Estimated by a model fitted to DFT

Task: estimate the surrogate r2SCAN+rVV10 result for I4/m Zr5Te4(100) on R-3m RbSmO2(10-14) (remark: this method failed a lab check: work of separation).
Answer: interfacial work of separation 0.47 J/m^2

Task: estimate the surrogate r2SCAN+rVV10 result for P-62m TaN(10-10) on Fm-3m NaBr(100) (remark: this method failed a lab check: work of separation).
Answer: interfacial work of separation 0.9 J/m^2

Q: What does surrogate r2SCAN+rVV10 give for cubic TiN(100)/L12 ScRh₃(110)?
A: The interfacial work of separation is 2.77 J/m^2.

Task: estimate the surrogate r2SCAN+rVV10 result for the Pd(001)/MoB₂(011̄2) (rhombohedral MoB₂ structure) interface (remark: this method has passed no lab check, and failed one on pairs that react).
Answer: interfacial work of separation 4.21 J/m^2

Task: estimate the surrogate r2SCAN+rVV10 result for bcc Cr(110)/fcc Au(111).
Answer: interfacial work of separation 3.54 J/m^2

Q: What does surrogate r2SCAN+rVV10 give for hexagonal Cd(101̄1)/hexagonal AlB₂(0001)?
A: The interfacial work of separation is 1.45 J/m^2.

Task: estimate the surrogate r2SCAN+rVV10 result for bcc Mo(110)/delafossite PtCoO₂(0001).
Answer: interfacial work of separation 6.86 J/m^2

Q: What does surrogate r2SCAN+rVV10 give for hexagonal AuSn(0001)/cubic CeO₂(111) (remark: this method failed a lab check: work of separation)?
A: The interfacial work of separation is 0.9 J/m^2.

Task: estimate the surrogate r2SCAN+rVV10 result for P41212 Ti5Si4(001) on I41/amd MoB(001).
Answer: interfacial work of separation 3.88 J/m^2

Task: estimate the surrogate r2SCAN+rVV10 result for hexagonal WC(101̄0)/hexagonal Nb₃Se₄(101̄0).
Answer: interfacial work of separation 2.05 J/m^2

Task: estimate the surrogate r2SCAN+rVV10 result for cubic ScPt₃(111)/trigonal TiTe₂(0001).
Answer: interfacial work of separation 1.49 J/m^2

Q: What does surrogate r2SCAN+rVV10 give for Cmcm CrB(010) on Pm-3m LuPd(111)?
A: The interfacial work of separation is 3.37 J/m^2.